Machine-learning estimates, not calculations

Crystal & Space group & Case & Functional & Result \\
\hline
α-Al2O3 & - & Ni at a site normally held by Al with Sc substituting for Al as its nearest neighbour & ML-estimated HSE06 & neutral-state association energy 0.15 eV \\
monoclinic ZrO2 & - & P on Zr's site next to interstitial H & surrogate HSE06 & complex binding energy for total charge +2 0.56 eV \\
diamond (C) & - & Cl_i-Cr_i pair & surrogate HSE06 & neutral complex dissociation energy 3.04 eV \\
litharge-type SnO & - & Na on the Sn site next to interstitial Be & estimated HSE06 & binding energy evaluated at mid-gap 0.9 eV \\
anatase TiO2 & I41/amd & Si_Ti-N_i pair & estimated HSE06 & energy released by the reaction Si_Ti(0) + N_i(+2) → Si_Ti–N_i(+2) 0.78 eV \\
2H-WSe2 & P63/mmc & K substituting for W directly beside the Re_W substitutional defect & estimated HSE06 & Fermi-level-dependent binding energy at the conduction band's bottom 1.01 eV \\
wurtzite GaN & - & Si on N's site next to interstitial F & ML-HSE06 & binding energy associated with Si_N(+1) + F_i(-1) → Si_N–F_i(0) 1.75 eV \\
α-quartz SiO2 & - & nearest-neighbour configuration of interstitial N and Hf occupying one Si site & ML-HSE06 & binding energy (positive if they attract) (between neutral defects) 0.42 eV \\
3C-SiC & - & substitutional arsenic on the silicon sublattice paired with substitutional antimony on the silicon sublattice & ML-estimated HSE06 & pair binding energy for a Fermi level at the conduction band's bottom -0.48 eV \\
wurtzite AlN & - & Br on N's site next to S on N's site & ML-estimated HSE06 & binding energy (positive if they attract) (Br_N(+2) + S_N(+1) → Br_N–S_N(+3)) -0.89 eV \\
wurtzite ZnO & - & Cr interstitial paired with the V_Zn defect at nearest-neighbour distance & estimated HSE06 & energy released by the reaction v_Zn(-2) + Cr_i(+2) → v_Zn–Cr_i(0) 4.34 eV \\
hexagonal La2O3 & P-3m1 & single Ni interstitial adjacent to Ge on the La sublattice & ML-predicted HSE06 & binding energy (positive if they attract) (Ge_La(+1) + Ni_i(+1) → Ge_La–Ni_i(+2)) 0.64 eV \\
β-Si3N4 & - & nearest-neighbour configuration of Zr substituting for Si and Ca substituting for Si & estimated HSE06 & binding energy of the pair in charge state -2 0.15 eV \\
rutile SnO2 & - & N on O's site next to interstitial Li & estimated HSE06 & neutral binding energy 1.06 eV \\
c-In2O3 & - & iodine replacing an oxygen atom paired with a vacant oxygen site & ML-estimated HSE06 & binding energy of the complex formed via I_O(+1) + v_O(+2) → I_O–v_O(+3) -0.04 eV \\
cuprite Cu2O & - & Si_O-K_i complex & ML-estimated HSE06 & binding energy (positive if they attract) (Fermi level at the valence band's top) 0.25 eV \\
HfZrO4 & Pc & one Sr atom in place of a host Hf atom and Al on the Hf sublattice on neighbouring sites, an ordered alloy & surrogate HSE06 & binding energy for E_F pinned at mid-gap 0.09 eV \\
zinc-blende InP & - & Ga_P-Ge_In pair & ML-predicted HSE06 & binding energy (positive if they attract) (Ga_P(+1) + Ge_In(+1) → Ga_P–Ge_In(+2)) 0.21 eV \\
zinc-blende CdTe & - & nearest-neighbor pair of a Si atom occupying a Cd site and a Mn_Cd substitution & ML-predicted HSE06 & pair binding energy at total charge +1 0.69 eV \\
zircon, ZrSiO4 & - & 1NN complex of the Sr_Si substitutional defect with Ti occupying one Zr site & ML-predicted HSE06 & binding energy (positive if they attract) (Sr_Si(-2) + Ti_Zr(-1) → Sr_Si–Ti_Zr(-3)) -0.17 eV \\
rock-salt MgO & - & nearest-neighbour pair of an extra Li atom between lattice sites and Ti at a site normally held by Mg & ML-estimated HSE06 & neutral-state association energy 0.47 eV \\
bixbyite Sc2O3 & - & nearest-neighbor pair of a Fe_i interstitial and a Ge_Sc substitution & ML-estimated HSE06 & binding energy (positive if they attract) (Ge_Sc(-3) + Fe_i(0) → Ge_Sc–Fe_i(-3)) 1.07 eV \\
fluorite CaF2 & - & S_F-Na_i pair & surrogate HSE06 & binding energy of the complex formed via S_F(+3) + Na_i(+1) → S_F–Na_i(+4) -0.87 eV \\
silicon & - & platinum at a silicon site paired with a Cl_i interstitial & surrogate HSE06 & charge-conserving binding energy for Pt_Si(0) + Cl_i(+1) → Pt_Si–Cl_i(+1) 0.96 eV \\
zinc-blende BAs & - & 1NN complex of the Te_As substitutional defect with Fe occupying one B site & surrogate HSE06 & binding energy (positive if they attract) (Fe_B(+1) + Te_As(+1) → Fe_B–Te_As(+2)) -0.27 eV \\
zinc-blende GaSb & - & Sc on Ga's site next to Sc on Ga's site & ML-HSE06 & binding energy of the complex formed via Sc_Ga(0) + Sc_Ga(0) → Sc_Ga–Sc_Ga(0) 0.01 eV \\
diamond-cubic Ge & - & H atom at an interstitial site beside an extra, interstitial C atom & ML-predicted HSE06 & binding energy of the pair in charge state 0 2.3 eV \\
beta-Ga2O3 & - & nearest-neighbour configuration of Al at a site normally held by Ga and a single I atom replacing O & ML-estimated HSE06 & binding energy for E_F pinned at mid-gap 0.03 eV \\
zinc-blende ZnS & F-43m & Na on Zn's site next to interstitial vanadium (V, which isn't a vacancy) & ML-predicted hybrid DFT (HSE06) & association energy (Fermi energy at mid-gap, energy released on pairing) 0.9 eV \\
HfSiO4 & I41/amd & Cd on Si's site next to F on O's site & estimated HSE06 & binding energy of the complex formed via Cd_Si(-1) + F_O(+1) → Cd_Si–F_O(0) 1.44 eV \\
zinc-blende ZnSe & - & complex of magnesium substituting for zinc and a Se_i interstitial & ML-estimated HSE06 & energy gain upon Mg_Zn(0) + Se_i(+1) → Mg_Zn–Se_i(+1) 0.28 eV \\
bulk 2H-MoS2 & - & Mg occupying one Mo site in the first coordination shell of substitutional Al on the Mo site & surrogate HSE06 & binding energy (attraction positive) for Al_Mo(-1) + Mg_Mo(-2) → Al_Mo–Mg_Mo(-3) -0.02 eV \\